# Estimates from a network trained on simulations for known or invented materials (not calculations)

ML-HSE06 + SOC gives MgSe0.125Te0.875/Al0.5625Ga0.4375Sb on Cd0.5Mg0.5Te(001) (remark: this method failed a lab check) an electron barrier from the first layer into the second of -0.57 eV.
ML-HSE06 + SOC predicts that the Ge0.875Au0.125/Ge interface grown on Ge(110) (remark: this method failed a lab check) has an electron barrier from the first layer into the second of 0.16 eV.
ML-HSE06 + SOC predicts that the In0.125Ga0.875As0.125Sb0.875/In0.25Ga0.75As0.3125Sb0.6875 interface grown on In0.25Al0.75Sb(001) (remark: this method failed a lab check) has an electron barrier from the first layer into the second of -0.14 eV.
ML-HSE06 + SOC predicts that the Al0.6875Ga0.3125P/AlP interface grown on Si0.59375Ge0.40625(110) (remark: this method failed a lab check) has an electron barrier from the first layer into the second of -0.17 eV.
ML-HSE06 + SOC predicts that the Si0.78125Ge0.09375Sn0.125/Hg0.3125Zn0.6875S0.4375Te0.5625 interface grown on Ge0.9Sn0.1(110) (remark: this method failed a lab check) has an electron barrier from the first layer into the second of 0.10 eV.
ML-HSE06 + SOC gives the GaAs/In0.25Al0.75As0.75Sb0.25 interface grown on InP(001) (remark: this method failed a lab check) an electron barrier from the first layer into the second of 0.67 eV.
ML-HSE06 + SOC gives the In0.5Ga0.5P/In0.1875Ga0.8125As0.25P0.75 interface grown on GaAs(001) (remark: this method failed a lab check) an electron barrier from the first layer into the second of 0.05 eV.
ML-HSE06 + SOC predicts that the AlAs0.5625P0.4375/GaAs0.8125P0.1875 interface grown on GaAs0.875Sb0.125(001) (remark: this method failed a lab check) has an electron barrier from the first layer into the second of 0.15 eV.
ML-HSE06 + SOC predicts that the GaP/In0.1875Al0.8125As0.8125P0.1875 interface grown on GaAs0.375P0.625(001) (remark: this method failed a lab check) has an electron barrier from the first layer into the second of -0.27 eV.
ML-HSE06 + SOC predicts that the InP0.6875Sb0.3125/In0.5625Ga0.4375As interface grown on InP(110) (remark: this method failed a lab check) has an electron barrier from the first layer into the second of -0.31 eV.
ML-HSE06 + SOC predicts that the Al0.125Ga0.875P/In0.3125Ga0.6875P interface grown on GaAs(001) (remark: this method failed a lab check) has an electron barrier from the first layer into the second of 0.25 eV.
ML-HSE06 + SOC predicts that the MgS/ZnSe0.5Te0.5 interface grown on GaAs0.375P0.625(001) (remark: this method failed a lab check) has an electron barrier from the first layer into the second of -0.17 eV.
ML-HSE06 + SOC predicts that the In0.5Ga0.5P/ZnS0.6875Te0.3125 interface grown on GaAs(110) (remark: this method failed a lab check) has an electron barrier from the first layer into the second of -0.04 eV.
ML-HSE06 + SOC gives Zn0.1875Cd0.8125Se/InSb on Zn0.125Cd0.875Se(001) (remark: this method failed a lab check) an electron barrier from the first layer into the second of 0.39 eV.
ML-HSE06 + SOC gives the Si0.09375Ge0.90625/Ga0.875Co0.125 interface grown on Ge(110) (remark: this method failed a lab check) an electron barrier from the first layer into the second of 0.01 eV.
ML-HSE06 + SOC predicts that the In0.5625Ga0.4375As/In0.125Al0.875As interface grown on In0.5Al0.5As(001) (remark: this method failed a lab check) has an electron barrier from the first layer into the second of 0.74 eV.
ML-HSE06 + SOC predicts that the In0.5Ga0.5As/In0.25Al0.75As0.5Sb0.5 interface grown on Zn0.375Cd0.625Se(001) (remark: this method failed a lab check) has an electron barrier from the first layer into the second of 1.01 eV.
ML-HSE06 + SOC predicts that the In0.5625Ga0.4375As/In0.875Al0.125P interface grown on Ge(110) (remark: this method failed a lab check) has an electron barrier from the first layer into the second of 0.36 eV.
ML-HSE06 + SOC gives the In0.0625Al0.875Ga0.0625As/In0.3125Al0.5Ga0.1875P interface grown on GaAs(001) (remark: this method failed a lab check) an electron barrier from the first layer into the second of -0.12 eV.
ML-HSE06 + SOC predicts that Si0.78125Ge0.21875/Si0.5625Ge0.4375 on Si0.75Ge0.25(001) (remark: this method failed a lab check) has an electron barrier from the first layer into the second of 0.14 eV.
ML-HSE06 + SOC gives InAs0.375P0.625/Al0.1875Ga0.8125As0.3125Sb0.6875 on GaSb(001) (remark: this method failed a lab check) an electron barrier from the first layer into the second of 0.43 eV.
ML-HSE06 + SOC gives AlAs0.3125Sb0.6875/Al0.625Ga0.375As0.4375Sb0.5625 on In0.5625Al0.4375As(001) (remark: this method failed a lab check) an electron barrier from the first layer into the second of 0.15 eV.
ML-HSE06 + SOC gives In0.5Al0.5As0.3125P0.6875/In0.1875Ga0.8125As on GaAs(001) (remark: this method failed a lab check) an electron barrier from the first layer into the second of -0.41 eV.
ML-HSE06 + SOC predicts that the Al0.4375Ga0.5625N/In0.0625Al0.625Ga0.3125N interface grown on GaN(0001) (remark: this method failed a lab check) has an electron barrier from the first layer into the second of 0.02 eV.
ML-HSE06 + SOC predicts that AlAs0.75P0.25/AlAs0.125P0.875 on AlP0.5625Sb0.4375(001) (remark: this method failed a lab check) has an electron barrier from the first layer into the second of -0.24 eV.
ML-HSE06 + SOC predicts that the In0.875Al0.125As/In0.4375Al0.5625As0.1875Sb0.8125 interface grown on GaSb(001) (remark: this method failed a lab check) has an electron barrier from the first layer into the second of 1.05 eV.
ML-HSE06 + SOC gives the In0.0625Ga0.9375Sb/Al0.125Ga0.875Sb interface grown on AlSb(001) (remark: this method failed a lab check) an electron barrier from the first layer into the second of 0.14 eV.
ML-HSE06 + SOC gives the GaSb/In0.25Al0.75As0.75Sb0.25 interface grown on InP0.9375Sb0.0625(001) (remark: this method failed a lab check) an electron barrier from the first layer into the second of -0.02 eV.
ML-HSE06 + SOC gives Si0.0625Ge0.9375/Zn0.4375Cd0.5625S on Ge(110) (remark: this method failed a lab check) an electron barrier from the first layer into the second of -0.28 eV.
ML-HSE06 + SOC gives the In0.3125Al0.6875P/AlP0.625Sb0.375 interface grown on GaAs(001) (remark: this method failed a lab check) an electron barrier from the first layer into the second of 0.03 eV.
ML-HSE06 + SOC predicts that the MgS/Zn0.375Cd0.25Mg0.375Se0.875Te0.125 interface grown on InP(001) (remark: this method failed a lab check) has an electron barrier from the first layer into the second of -0.73 eV.
ML-HSE06 + SOC predicts that the Al0.1875Ga0.8125As0.625P0.375/GaAs interface grown on GaAs(001) (remark: this method failed a lab check) has an electron barrier from the first layer into the second of -0.28 eV.